Estimates for ideal, clean interfaces

A15 Nb3Te(100) deposited on fcc Rh(100) by ML-predicted r2SCAN+rVV10 → work of separation W_sep 5 J/m²
Fm-3m Na2Se(111) on R-3m TlBiS2(0001) by ML-predicted r2SCAN+rVV10 → work of separation W_sep 0.3 J/m²
cubic La(111) deposited on cubic FeNi3(111) by ML-predicted r2SCAN+rVV10 → work of separation W_sep 3.5 J/m²
cubic CaO(100) deposited on tetragonal BaHfN2(001) by ML-predicted r2SCAN+rVV10 → work of separation W_sep 0.5 J/m²
Pm-3m LiTl(111) on Fm-3m HgPo(100) by ML-predicted r2SCAN+rVV10 → work of separation W_sep 1.3 J/m²
hexagonal WB2(0001) deposited on rhombohedral B6As(0001) by ML-predicted r2SCAN+rVV10 (remark: this method failed a lab check: work of separation) → work of separation W_sep 5.9 J/m²
TiSi2-type RuAl2(001) deposited on rhombohedral RbLuS2(0001) by ML-predicted r2SCAN+rVV10 → work of separation W_sep 0.4 J/m²
tetragonal V3B2(201) deposited on cubic Co2MnGa(110) by ML-predicted r2SCAN+rVV10 → work of separation W_sep 5.2 J/m²
trigonal Sb2Te(0001) deposited on antifluorite Rh2P(111) by ML-predicted r2SCAN+rVV10 → work of separation W_sep 1.5 J/m²
tetragonal VNi3(001) deposited on layered antiperovskite Na4OI2(001) by ML-predicted r2SCAN+rVV10 (remark: this method failed a lab check: work of separation) → work of separation W_sep 0.6 J/m²
P6/mmm YB2(10-11) on Fm-3m LiI(110) by ML-predicted r2SCAN+rVV10 (remark: this method failed a lab check: work of separation) → work of separation W_sep 0.8 J/m²
Pnma GdGaO3(110) on R-3c RhF3(01-12) by ML-predicted r2SCAN+rVV10 → work of separation W_sep 2.3 J/m²